Estimated by a model fitted to DFT

θ-Al2O3, one F atom in place of a host O atom as a nearest neighbour of La on the Al sublattice by estimated HSE06 -> binding energy at E_F = mid-gap 0.55 eV
wurtzite GaN (P63mc), nearest-neighbor pair of a Ga_i interstitial and a Cr atom at an interstitial site by ML-estimated HSE06 -> defect-pair binding energy for Cr_i(0) + Ga_i(+1) → Cr_i–Ga_i(+1) 1.4 eV
HfZrO4 (Pc), K_Zr substitutional defect and C occupying one O site on neighbouring sites, an ordered alloy by ML-estimated HSE06 -> equilibrium binding energy at the host's own trapped hole's level 1.35 eV
α-quartz SiO2, B_Si-Sc_Si pair by ML-estimated HSE06 -> binding energy (positive if they attract) (Fermi level at the valence band's top) 1.3 eV
o-HfO2 (Pca21), Cu replacing a Hf atom next to Li at a Hf site by ML-HSE06 -> binding energy (positive if they attract) (between neutral defects) 1.44 eV
3C-SiC (F-43m), interstitial C next to interstitial Mn by ML-HSE06 -> binding energy (positive if they attract) (between neutral defects) 3.14 eV
silicon, Pd_Si-Li_i pair by surrogate HSE06 -> pair binding energy for a Fermi level at the conduction band's bottom 0.9 eV
germanium, extra H atom between lattice sites next to the Zn_Ge substitutional defect by ML-estimated HSE06 -> binding energy when E_F lies at mid-gap 1.1 eV